Calculated results with some random noise added

compound; symmetry; system; method; remark; result
h-boron nitride; -; Mg-Al pair (MgB–AlB); approximate HSE06; Al_B–Mg_B(+1) has rearranged away from the named sites; E_bind (energy released on pairing) for Al_B× + Mg_B• -> (Al_B–Mg_B)• 0.87 eV
baddeleyite-type hafnium oxide; -; Cu-C pair (Cuᵢ–C_O); approximate HSE06; "the host may rearrange around C_O–Cu_i(-3); a level of C_O–Cu_i may be missing"; E_bind (energy released on pairing) for C_O′′ + Cuᵢ′ -> (C_O–Cuᵢ)′′′ 0.62 eV
wurtzite GaN; P63mc; C on Ga's site next to Li on Ga's site; approximate HSE06; -; E_bind (energy released on pairing) for C_Ga• + Li_Ga′′ -> (C_Ga–Li_Ga)′ 1.44 eV
diamond cubic silicon; Fd3̄m, no. 227; Ni-In pair (Niᵢ–In_Si); approximate HSE06; -; E_bind (energy released on pairing) for In_Si× + Niᵢ× -> (In_Si–Niᵢ)× 0.92 eV
corundum (alumina); -; N-Ca pair (NO–CaAl); approximate HSE06; -; E_bind (energy released on pairing) for Ca_Al′ + N_O× -> (Ca_Al–N_O)′ -0.16 eV
monoclinic gallium oxide; -; N-In pair (NO–InGa); approximate HSE06; -; E_bind (energy released on pairing) for neutral defects -0.58 eV
wurtzite aluminum nitride; -; O-Ca pair (ON–CaAl); approximate HSE06; -; E_bind (energy released on pairing) for EF = Ev + Eg/2 0.99 eV
zircon-type hafnium silicate; -; silicon–oxygen divacancy (VSi–VO); approximate HSE06; "the host may rearrange around v_O–v_Si(-4); v_O–v_Si(-4) may not be converged; v_O–v_Si can rearrange into a lower defect; v_Si(-4) may not be converged; v_Si can rearrange into a lower defect"; E_bind (energy released on pairing) for V_O× + V_Si′′′′ -> (V_O–V_Si)′′′′ -0.63 eV
α-quartz SiO2; P3221; Ga on Si's site next to interstitial Na; approximate HSE06; -; E_bind (energy released on pairing) for Ga_Si′ + Naᵢ• -> (Ga_Si–Naᵢ)× 1.01 eV
zinc-blende silicon carbide; -; H-vacancy pair (Hᵢ–V_Si); approximate HSE06; "v_Si–H_i(+1) can rearrange into a lower defect; v_Si–H_i can rearrange into a lower defect; v_Si can rearrange into a lower defect"; E_bind (energy released on pairing) for V_Si× + Hᵢ• -> (V_Si–Hᵢ)• 2.78 eV
rhombohedral perovskite lanthanum aluminate; -; N-Ca pair (NO–CaLa); approximate HSE06; -; E_bind (energy released on pairing) for n-type limit, EF = Ec 0.13 eV
monoclinic zirconia; -; Si-Nb pair (SiZr–NbZr); approximate HSE06; -; E_bind (energy released on pairing) for Nb_Zr• + Si_Zr× -> (Nb_Zr–Si_Zr)• 0.13 eV